Estimated by a model fitted to DFT

crystal  theory  remark  W_sep [J m-2]
CrB-type TaB (010) grown on cubic BeS (110)  ML-estimated r2SCAN+rVV10  this method failed a lab check: work of separation  2.03
I4/mcm Nb5Si3(110) on Pm-3m HoHg(110)  ML-estimated r2SCAN+rVV10  -  2.95
rock-salt HgPo (100) grown on NaCl-type ThSe (100)  ML-estimated r2SCAN+rVV10  -  1.74
cubic Pd3Sn (100) grown on tetragonal FePt (101)  ML-estimated r2SCAN+rVV10  -  3.54
fcc Co (111) grown on L12 VIr3 (100)  ML-estimated r2SCAN+rVV10  -  5.39
perovskite Ti3AlN (110) grown on α-Pt2Si (101)  ML-estimated r2SCAN+rVV10  -  4.18
orthorhombic BaBr2 (100) grown on MoSi2-type OsAl2 (001)  ML-estimated r2SCAN+rVV10  -  0.47
Cmcm TaB(010) on R-3m PdCoO2(0001)  ML-estimated r2SCAN+rVV10  -  5.84
Pb (111) on top of NbN (001) (rock salt structure)  ML-estimated r2SCAN+rVV10  this method has passed no lab check, and failed one on pairs that react  1.04
marcasite-type CuSe2 (010) grown on TiSi2 (010) [Cmcm]  ML-estimated r2SCAN+rVV10  -  1.77
CsCl-type LiTl (111) grown on tetragonal TaO2 (101)  ML-estimated r2SCAN+rVV10  -  1.28
P63/mmc Re(0001) on P6/mmm LaZn5(0001)  ML-estimated r2SCAN+rVV10  -  3.88
CrB-type NiB (111) grown on tetragonal WB (001)  ML-estimated r2SCAN+rVV10  -  3.76
hexagonal Ru (0001) grown on cubic SrHg (100)  ML-estimated r2SCAN+rVV10  -  2.46
Cmcm BaPd(010) on P63/mmc VP(10-10)  ML-estimated r2SCAN+rVV10  -  1.23
hexagonal Co (0001) grown on hexagonal Be (10-11)  ML-estimated r2SCAN+rVV10  -  4.79
orthorhombic CoGe2 (201) grown on monoclinic Ba2ZnO3 (001)  ML-estimated r2SCAN+rVV10  this method failed a lab check: work of separation  1.07
orthorhombic Mo2C (101) grown on scheelite-type HfGeO4 (112)  ML-estimated r2SCAN+rVV10  this method failed a lab check: work of separation  2.63
cubic TaIr3 (100) grown on tetragonal BaMoO4 (001)  ML-estimated r2SCAN+rVV10  this method failed a lab check: work of separation  2.08
β′-TaRu (110) grown on orthorhombic Ag2GeS3 (110)  ML-estimated r2SCAN+rVV10  this method failed a lab check: work of separation  3.1
P4/mmm SrNb4O6(001) on Pm-3m YB6(111)  ML-estimated r2SCAN+rVV10  -  1.02
orthorhombic SrZnO2 (101) grown on tetragonal MgSiAs2 (110)  ML-estimated r2SCAN+rVV10  -  1.03
Ti (0001) on top of B-terminated MgB2 (10−14) (aluminium diboride structure)  ML-estimated r2SCAN+rVV10  this method has passed no lab check, and failed one on pairs that react  3.57
Pm-3m Ti3AlN(100) on I4/mmm SnF4(001)  ML-estimated r2SCAN+rVV10  this method failed a lab check: work of separation  4.1